Machine-learning estimates, not calculations

- SrGa2Te4(010) (Cccm)/OsSb2(010) (Pnnm) junction: ML-r2SCAN+rVV10 ideal work of separation (W_sep) 0.44 J/m2
- C2/c ZnSiO3(100) on R-3 CaSnO3(0001): ML-r2SCAN+rVV10 ideal work of separation (W_sep) 1.72 J/m2
- Fm-3m PbTe(100) on Fm-3m CdO(100): ML-r2SCAN+rVV10 ideal work of separation (W_sep) 0.69 J/m2
- HfMo2(100) (Fd-3m)/SrZrN2(10-14) (R-3m) junction: ML-r2SCAN+rVV10 (remark: this method failed a lab check: work of separation) ideal work of separation (W_sep) 1.97 J/m2
- Ca(001) on GeO2(100) (rutile structure): ML-r2SCAN+rVV10 (remark: this method failed a lab check: a work of adhesion's change between two substrates) separation work 2.42 J/m2
- interface between Pb(111) and Ta2Si(101): ML-r2SCAN+rVV10 (remark: this method has passed no lab check, and failed one on pairs that react) separation work 1.88 J/m2
- AgYTe2(001) (P-421m)/TbN(100) (Fm-3m) junction: ML-r2SCAN+rVV10 ideal work of separation (W_sep) 0.68 J/m2
- Fe3Al2Si4(010) (Cmcm)/Cu6Sn5(100) (C2/c) junction: ML-r2SCAN+rVV10 ideal work of separation (W_sep) 2.16 J/m2